{"formula": "ScZrMnSi2", "sg": "C2/m", "xc": "ML-DFT (r2SCAN)", "single-crystal elastic constant C33 [GPa]": 239}
{"formula": "Hf2Zr4Ru3C9", "sg": "C2/m", "xc": "ML-DFT (r2SCAN)", "single-crystal elastic constant C33 [GPa]": 468}
{"formula": "Y4InN3", "sg": "Cmcm", "xc": "ML-DFT (r2SCAN)", "single-crystal elastic constant C33 [GPa]": 235}
{"formula": "Mn3Ca2NbN6", "sg": "C2/m", "xc": "ML-DFT (r2SCAN)", "single-crystal elastic constant C33 [GPa]": 281}
{"formula": "ZrRhGaIn4", "sg": "P4/mmm", "xc": "ML-DFT (r2SCAN)", "single-crystal elastic constant C33 [GPa]": 157}
{"formula": "Li2CuSb", "sg": "P63/mmc", "xc": "ML-DFT (r2SCAN)", "single-crystal elastic constant C33 [GPa]": 83}
{"formula": "Y2Sc9In12Au12", "sg": "Ima2", "xc": "ML-DFT (r2SCAN)", "single-crystal elastic constant C33 [GPa]": 145}
{"formula": "WPtIn", "sg": "P-62m", "xc": "ML-DFT (r2SCAN)", "single-crystal elastic constant C33 [GPa]": 263}